Estimates from a network trained on simulations.

[an ML model of a learned potential] amorphous Si12As16Se72: ρ = 3.8 g/cc
[ML-r²SCAN] tetragonal PtAl6GeTe2 (I4mm), (001) facet: surface energy = 0.4 J/m²
[ML-r2SCAN+rVV10] orthorhombic CaBa2As2 (Ibam): Tr(κL)/3 of the isotopically pure material at 300 K (BTE, r2SCAN functional) = 1.2 W m-1 K-1
[ML-r²SCAN] crystalline Ta3Mg electrode on amorphous alumina (remark: a learned potential made the glass): work of adhesion Wad for rigid separation = 3.2 J/m²
[ML-r2SCAN+rVV10 with HSE06 band edges] monolayer ZrNCl on Rh(111) (remark: this method failed a lab check): Schottky barrier height for electrons = 0.3 eV
[ML-DD-r2SCANH with spin-orbit coupling] rhombohedral Na2Ge2Se5 (R-3c): estimated energy band gap = 3.0 eV
[ML-r²SCAN] a-SiO2/(Ag,B)Ox/a-HfO2 (Ag:B = 75:25 in the interlayer) (remark: a learned potential made the glass; this method failed a lab check; the HfO2 is largely crystalline): Vth change = -0.87 V
[ML-r2SCAN on a learned potential's paths] orthorhombic SrGeN2 (Pna2_1), strontium hopping between interstitial positions, ion charge: 2, path: the easiest: migration barrier = 0.4 eV